Estimates, from a fitted model

# ML-estimated θ_D [kelvin]; ML-estimated bulk modulus K [gigapascals]; ML-estimated volume per atom [Å³/atom]
Ni6W6N, 413, 335, 12.38
YRh₃B₂, 524, 227, 12.99
CeAlSn₂, 224, 63, 25.6
LaTa₃, 164, 113, 21.7
Lu₁.₆Ni₂Ge₁.₄, 310, 126, 16.49
Ho₃Er₂P₅, 344, 96, 22.1
LaSb₃, 207, 51, 29.5
BaP₂Pd₂, 263, 66, 20.1
Pd₂Sn, 215, 140, 16.38
MgCu2S2Se2Sn, 263, 61, 22.1
Bi1.37Sb0.55Pt0.9Pd0.1, 199, 117, 24.3
SmCo₃S₄, 354, 98, 16.36
Cs₄SrGe₃Se₉, 142, 16.1, 34.2
CsZnCuS₃, 218, 32.0, 24.7
CuSb₂W, 256, 103, 19.80
LaCu₀.₃₄Ag₀.₀₆Te₂ [Pbcm], 212, 53, 30.3